Machine-learning estimates, not calculations

Fm-3m Tl2PtCl6(110) on F-43m Li2AgSb(100) / ML-r2SCAN+rVV10 / ideal work of separation 1.14 J/m2
Pd (111)/Ti-terminated Ti2GaC (0001) / ML-r2SCAN+rVV10 (remark: this method has passed no lab check, and failed one on pairs that react) / ideal work of separation 5.54 J/m2
Pa-3 CuS2(110) on Pca21 Bi2MoO6(100) / ML-r2SCAN+rVV10 (remark: this method failed a lab check: work of separation) / ideal work of separation 0.42 J/m2
Cr (110)/PtSi (011) / ML-r2SCAN+rVV10 (remark: this method has passed no lab check, and failed one on pairs that react) / ideal work of separation 3.21 J/m2